Neural-network predictions for real and hypothetical materials:

Task: estimate the ML-r2SCAN result for the (102) surface of AsTiGa2 (space group P4/mmm).
Answer: specific surface energy 0.50 J/m2

Task: estimate the ML-r2SCAN result for a (110) slab of NaLaBiSb3O11 (space group P23).
Answer: specific surface energy 1.20 J/m2

Q: What does ML-r²SCAN+rVV10 give for a (110) slab of C16H14Sr2O4Pb (space group C2/c)?
A: The specific surface energy is 0.28 J/m2.

Q: What does ML-r2SCAN give for a (112) slab of CaLuAlHfO6 (space group P-1)?
A: The specific surface energy is 1.48 J/m2.

Task: estimate the ML-r2SCAN result for a (001) slab of Hf2TeN2 (space group Pnma).
Answer: specific surface energy 0.40 J/m2

Q: What does ML-r2SCAN give for a (105) slab of NaTbO2 (space group I41/amd)?
A: The specific surface energy is 1.03 J/m2.

Task: estimate the ML-r2SCAN result for the (001) surface of Sc5GaS4 (space group I4/m).
Answer: specific surface energy 0.72 J/m2

Task: estimate the ML-r2SCAN result for a (10-14) slab of Nd2Zn15Ge2 (space group R-3m).
Answer: specific surface energy 1.09 J/m2

Task: estimate the ML-r²SCAN+rVV10 result for a (100) slab of Ag2BeSnS4 (space group I-4).
Answer: specific surface energy 0.77 J/m2

Q: What does ML-r2SCAN give for a (001) slab of ScPd3Pt4 (space group Pmma)?
A: The specific surface energy is 1.66 J/m2.

Q: What does ML-r2SCAN give for a (001) slab of Ba11Ca4YO16 (space group I4/mmm)?
A: The specific surface energy is 0.34 J/m2.

Task: estimate the ML-r2SCAN result for a (110) slab of Al2AsN (space group I-42d).
Answer: specific surface energy 1.29 J/m2

Task: estimate the ML-r2SCAN result for a (112) slab of Cu2PdSnS4 (space group I-42m).
Answer: specific surface energy 0.47 J/m2

Q: What does ML-r²SCAN+rVV10 give for a (01-18) slab of RbICl2 (space group R-3m)?
A: The specific surface energy is 0.20 J/m2.

Q: What does ML-r2SCAN give for the (110) surface of LiYGe2O6 (space group C2/c)?
A: The specific surface energy is 0.86 J/m2.

Task: estimate the ML-r2SCAN result for a (10-11) slab of Zr3Ti2Si3 (space group P63/mcm).
Answer: specific surface energy 2.22 J/m2